Q: What does ML-r²SCAN give for Pt2Cu3Ga2 (C2/m)?
A: The ε2 at 1.25 eV excluding the intraband (Drude) term is 24.

Task: estimate the ML-r²SCAN result for SnTiRh2Ba (I-4m2).
Answer: ε2 at 1.25 eV excluding the intraband (Drude) term 20

Task: estimate the ML-r²SCAN result for Ni2BaAsSb (I4mm).
Answer: ε2 at 1.25 eV excluding the intraband (Drude) term 12

Q: What does ML-r²SCAN give for Al4Ge2O (P2/m)?
A: The ε2 at 1.25 eV excluding the intraband (Drude) term is 14.

Task: estimate the ML-r²SCAN result for AuRh3Zr2 (P-3m1).
Answer: ε2 at 1.25 eV excluding the intraband (Drude) term 29

Q: What does ML-r²SCAN give for PtZr5Ta6 (Immm)?
A: The ε2 at 1.25 eV excluding the intraband (Drude) term is 35.

Task: estimate the ML-r²SCAN result for Au7Si2Bi (I4/mmm).
Answer: ε2 at 1.25 eV excluding the intraband (Drude) term 37

Q: What does ML-r²SCAN give for SrCu2 (Imma)?
A: The ε2 at 1.25 eV excluding the intraband (Drude) term is 21.

Q: What does ML-r²SCAN give for In4Co5Ta (P4/mmm)?
A: The ε2 at 1.25 eV excluding the intraband (Drude) term is 26.

Q: What does ML-r²SCAN give for InPt3Ca (Imma)?
A: The ε2 at 1.25 eV excluding the intraband (Drude) term is 28.

Task: estimate the ML-r²SCAN result for CIrGa3 (Imma).
Answer: ε2 at 1.25 eV excluding the intraband (Drude) term 18

Task: estimate the ML-r²SCAN result for Sc6NiAg5 (Cmmm).
Answer: ε2 at 1.25 eV excluding the intraband (Drude) term 7